The following values are all machine-learning estimates of the named functional's results, rather than calculations or measurements. Some random noise has been added.

For the amorphous Al2O3/Si(001) heterointerface hosting interstitial Zr (remark: an idealized interface; a learned potential made the glass), the segregation energy per atom (most stable interface position minus a position inside the semiconductor) at the ML-r2SCAN level of theory is about -2.3 eV.
ML-r2SCAN puts the interface segregation energy (lowest-energy interface site minus semiconductor bulk site) for an interface between amorphous Hf0.6Mg0.4O1.6 and Si(001) containing a single Sn atom replacing Si (remark: an idealized interface; a learned potential made the glass) at about -0.13 eV.
Note on an interstitial Ta atom and the Hf-on-In substitution on neighbouring sites in zinc-blende InP: neutral-pair binding energy with ML-HSE06 is 0.7 eV.
The ML-HSE06 value of the neutral-pair binding energy (positive when the pair is more stable than its separate neutral parts) for a complex of Si occupying one Hf site and a single Au interstitial at nearest-neighbour separation in HfZrO4 (Pc) is about 2.6 eV.
In ML-HSE06, the binding energy (cost of moving the two defects far apart, all species neutral) associated with cubic BN containing the Cu_i defect and a single As atom replacing N as nearest neighbours is 0.9 eV.
With the ML-r2SCAN+rVV10 functional, the work of separation (relaxed, with the impurity staying on whichever surface gives the lower energy) for an overlayer of Pb(001) on Ti2N(111) (anti-rutile structure) with 4.2 atoms of Cl per square nanometre at the buried interface (remark: this method has passed no lab check, and failed one on pairs that react) works out to 0.3 J/m².
Within ML-HSE06, the binding energy (drop in energy from two distant neutral defects to one neutral pair) for the Sc_Ge substitutional defect immediately neighbouring C at a site normally held by Ge in SiGe (F-43m) comes to about 0.29 eV.
When a single Cu interstitial at the interface of Si(111) with an overlayer of TaN (remark: an idealized interface) is treated with ML-r2SCAN, the interface segregation energy is -0.9 eV.
As for a single Pt interstitial immediately neighbouring Bi on the S sublattice in bulk 2H-MoS2, the binding energy (drop in energy from two distant neutral defects to one neutral pair) with ML-HSE06 comes out at 0.8 eV.
The ML-HSE06 value of the binding energy (neutral pair relative to its separate neutral parts, positive if bound) for the nearest-neighbour pair of the Cu_Hf substitutional defect and Se at a site normally held by O in polar orthorhombic HfO2 is 2.42 eV.
The entry for the vacancy-centred C2Mg2V cluster in germanium (remark: all defects neutral) records the ML-HSE06 total cluster binding energy as 1.99 eV.
Q: What is the ML-HSE06 association energy (energy released on pairing, with all species neutral) for one H atom in an interstitial position adjacent to interstitial Fe in Si? A: about 1.7 eV.
Estimated segregation energy (energy change on moving the dopant from inside the semiconductor to its most stable interface site) for the S_i defect placed at the Al-on-SiGe(001) interface (remark: an idealized interface) (ML-r2SCAN): -3.6 eV.
